Q: What does ML-DFT (r2SCAN) give for the (011) facet of CoTeO2F2 (#63)?
A: The surface energy is 0.4 J/m2.

Q: What does ML-r2SCAN+rVV10 on a learned potential's paths give for interstitial S (S_i) diffusion in KCrHfS4 (#10) (path: the easiest)?
A: The migration barrier is 0.7 eV.

Task: estimate the ML-r2SCAN with HSE06 band edges result for a vanadium dopant on a Ge site in chalcopyrite BeGeAs2 (remark: further charges may be stable).
Answer: transition level above valence band (+1/0) 0.0 eV

Q: What does ML-DFT (r2SCAN) give for amorphous Ni42Al34B20Si4 alloy (remark: a learned potential made the glass; the modulus is about 15% above a fully relaxed glass's)?
A: The Young's modulus is 156 GPa.

Q: What does ML-r2SCAN+rVV10 with HSE06 band edges give for 1L platinum diselenide supported on antimony(01-12) (remark: this method failed a lab check)?
A: The electron barrier is 0.6 eV.

Q: What does ML-hybrid DFT (HSE06) give for PdO2 (Pnnm)?
A: The electronic permittivity is 14.

Q: What does ML-DFT (r2SCAN) give for amorphous 28.6La2O3–49.6SiO2–16.5Ta2O5–5.3Al2O3 (mol%) (remark: a learned potential made the glass)?
A: The estimated gap with tail states is 4.2 eV.

Task: estimate the ML-r2SCAN and HSE06 result for PdThO3 (#62).
Answer: static dielectric constant 20

Task: estimate the ML-DFT (r2SCAN) result for the neutral Sc vacancy (V_Sc) in ScMgRhSn (#216) (Sc-rich).
Answer: formation energy 0.9 eV

Task: estimate the ML-r2SCAN+rVV10 with HSE06 band edges result for P4_2/mnm molybdenum dioxide (100) on top of P-4m2 Ga2AsP(112) [zincblende (110)] (remark: this method failed a lab check).
Answer: electron barrier 1.3 eV

Q: What does ML-r2SCAN+rVV10 give for BiSc3O6 (#57)?
A: The mean electron effective mass is 1.1 m_e.

Q: What does ML-r2SCAN+rVV10 give for amorphous 54SnO2–26.3Al2O3–19.7Lu2O3 (mol%) (remark: a learned potential made the glass)?
A: The formation energy is -2.8 eV/atom.

Q: What does an ML model of the study of adsorption in HSE06+D4 (starting from r2SCAN's structures) give for the (02-21) facet of Zr3O (#167)?
A: The adsorption energy of CO by HSE06+D4 is -3.8 eV.

Q: What does ML-r2SCAN+rVV10 give for rubidium calcium trichloride (RbCaCl3) (#62) (at 300 K)?
A: The isotopically pure lattice thermal conductivity is 0.7 W/(m K).

Q: What does ML-DFT (r2SCAN) give for a neutral C vacancy in ScV4C6 (Cmcm) (C-rich)?
A: The formation energy is 0.1 eV.

Task: estimate the ML-r2SCAN+rVV10 result for Cmcm LaRh(010) on top of Fm-3m sodium fluoride (100), fit 2 (remark: this method failed a lab check).
Answer: work of separation 0.3 J/m²

Task: estimate the ML-DFT (r2SCAN) result for BaSrGdNbO6 (#2).
Answer: formation energy -3.3 eV/atom

Q: What does ML-r2SCAN+rVV10 give for amorphous Zn80Y20 oxide (remark: a learned potential made the glass)?
A: The Young's modulus is 91 GPa.

Q: What does ML-DFT (r2SCAN) give for the (40-1) facet of Be3In2C3 (#8)?
A: The surface energy is 1.0 J/m2.

Q: What does ML-DFT (r2SCAN) give for the O vacancy (V_O) in lanthanum(III) oxide (La2O3) (#206) (remark: further charges may be stable)?
A: The transition level above valence band (0/-1) is 4.5 eV.

Task: estimate the ML-DFT (r2SCAN) result for an α-FeSi2/InAlAs2(001) stack.
Answer: interface energy 1.9 J/m²

Task: estimate the ML-DFT (r2SCAN) result for the (121) facet of LaCoNi (#74).
Answer: surface energy 1.0 J/m2

Task: estimate the ML-hybrid DFT (HSE06) result for Na5Pr4Si4S16F (#82) (remark: 4f levels left out).
Answer: estimated band gap 3.7 eV

Q: What does ML-r2SCAN+rVV10 give for thulium(III) nitrate (Tm(NO3)3) (#14)?
A: The hole mass is 12 m_e.